Note: every value here is a machine-learned estimate of the named method's result; none was calculated or measured. Some random noise has been added.

According to surrogate r2SCAN, the interfacial segregation energy (energy at the preferred interface site, taking the semiconductor interior as zero) for an interface between Sb and Ge(001) containing an extra Na atom between lattice sites (remark: an idealized interface) equals -2.3 eV.
According to surrogate r2SCAN, the relaxed work of adhesion for fluorite-type NiSi2(110) coated with V(110), with Si at a dose of 6.1e14 cm^-2 at the boundary (remark: not checked against measurements) equals 1.8 J/m².
Evaluating the interface segregation energy for one W atom in an interstitial position at the junction of SrSi and Si(110) (remark: an idealized interface) with surrogate r2SCAN gives -1.1 eV.
What does surrogate HSE06 give for the binding energy (cost of moving the two defects far apart, all species neutral) of a defect pair in rutile GeO2 with S on the O sublattice next to a single Mo atom replacing Ge? 0.57 eV.
If surrogate r2SCAN is used for the Pt_i defect at the interface that SiGe(001) forms with Hf (remark: an idealized interface), the resulting segregation energy per dopant atom is -2.80 eV.
At the surrogate HSE06 level, the binding energy (cost of moving the two defects far apart, all species neutral) for Te substituting for Si paired with Ti at an interstitial site at nearest-neighbour distance in Si (Fd-3m) is about 0.4 eV.
Using surrogate HSE06, we find that the neutral-state binding energy for a complex of a single Ba atom replacing Mo and the Hf adatom at nearest-neighbour separation in monolayer MoSe2 is about 1.7 eV.
The short answer is that the surrogate r2SCAN+rVV10 relaxed separation work (lower of the values for leaving the impurity on the film or on the substrate) for Al(001) in contact with corundum-type Al2O3(0001) across an interface containing 7.2e14 atoms/cm² of Ti (remark: this method failed a lab check: a work of adhesion's change between two substrates) is 1.8 J/m2.
The predicted best-site segregation energy (interface minus semiconductor interior) for a single Sc interstitial at the interface that SiGe(001) forms with Yb (remark: an idealized interface), using surrogate r2SCAN, is -1.5 eV.
Result for Nb occupying one Ge site and substitutional Ba in adjacent positions in the germanium lattice, surrogate HSE06 level, association energy (energy released on pairing, with all species neutral): 3.2 eV.
Checked the surrogate HSE06 interstitial binding energy (relative to the existing neutral cluster and a distant neutral interstitial, positive if bound) for a single B interstitial held at a vacancy whose nearest neighbours include one C in germanium and got 5.53 eV.
The total binding energy for a dopant-vacancy complex of composition Al2NV in silicon (remark: all defects neutral), according to surrogate HSE06, is 4.3 eV.
Surrogate r2SCAN predicts the best-site segregation energy for Cr at an interstitial site at the plane of contact between NiSi (MnP type) and SiGe(110) (remark: an idealized interface) to be -1.8 eV.
Q: What is the surrogate HSE06 binding energy (drop in energy from two distant neutral defects to one neutral pair) for the first-neighbour pair formed by interstitial vanadium and a single F atom replacing P in zinc-blende GaP? A: 1.9 eV.
Entry for the vacancy-centred ZnAl3V cluster in Si: surrogate HSE06 vacancy-dopant cluster binding energy (amount by which the neutral cluster lies below all its isolated neutral parts) = 5.16 eV.
